None of the values below was calculated or measured; each is a machine-learned estimate of what the named method would yield. Some random noise has been added.

The table lists the estimated r²SCAN interface segregation energy (lowest-energy interface site minus semiconductor bulk site) for Ti (hcp) on Ge(110) with interstitial W at the interface (remark: an idealized interface) as -2.9 eV.
For the interstitial-to-cluster binding energy of the complex formed when an extra Pd atom between lattice sites joins a complex of one vacancy and four Zn on adjoining lattice sites in diamond cubic Si (Fd-3m) (remark: all defects neutral), estimated HSE06 yields about 2.3 eV.
Our estimated HSE06 estimate of the E_bind for neutral defects (isolated defects minus complex) for a pair made of a Cl substitutional and a Br substitutional in diamond-cubic germanium is about 2.2 eV.
The estimated HSE06 data give the pair binding energy (isolated defects minus complex) for neutral defects for Na on Si's site next to interstitial Li in beta-Si3N4 (P63/m) as about 5.4 eV.
Using estimated r²SCAN, we find that the segregation energy (energy change on moving the dopant from inside the semiconductor to its most stable interface site) for the Ru_i defect located at the Si(110)/MoNi₃ (relaxed from COD 1522820) boundary (remark: an idealized interface) is -2.45 eV.
Question: For Ge substituting for Si at the interface of LaSe (relaxed from COD 1539378) on Si(111) (remark: an idealized interface), what is the segregation energy (final minus initial energy as the dopant leaves the semiconductor interior for the best interface site) in estimated r²SCAN? Answer: -0.60 eV.
Evaluating the pairing energy (> 0 is attractive) for neutral defects for Au on Ge's site next to interstitial Au in diamond-cubic Ge (Fd-3m) with estimated HSE06 gives 1.2 eV.
Applied to a pair made of interstitial W and interstitial Cu (W_{i}–Cu_{i}) in hexagonal BN, estimated HSE06 gives the binding energy (positive if they attract) (between neutral defects) as 1.6 eV.
We consider a single Ga atom replacing Si at the interface between Ni₂Si and SiGe(001) (remark: an idealized interface), for which the estimated r²SCAN best-site segregation energy (interface minus semiconductor interior) is -0.54 eV.
According to estimated r2SCAN+rVV10, the relaxed work of adhesion for an interface holding Cl at 8.2 atoms per nm² between Ag(111) and baddeleyite-structured HfO₂(111) (remark: this method failed a lab check: a work of adhesion's change between two substrates) equals 0.4 J m-2.
For reference, the estimated r²SCAN dopant segregation energy (positive if the dopant prefers the semiconductor interior to every interface site) for the N_i defect at the interface that Si(110) forms with Mo₃Ge (A15) (remark: an idealized interface) is -1.8 eV.
Note on the Pt(001)/Sr-terminated SrHfO₃(101) junction incorporating Ti at 12.1 atoms per nm² (remark: not checked against measurements): relaxed separation work (lower of the values for leaving the impurity on the film or on the substrate) with estimated r²SCAN is 1.2 J m-2.
Result for C substituting for Si at an interface site in the TaCr₂/Si(111) stack (remark: an idealized interface), estimated r²SCAN level, dopant segregation energy (best interface site relative to the semiconductor interior, negative if the interface is preferred): about -0.2 eV.
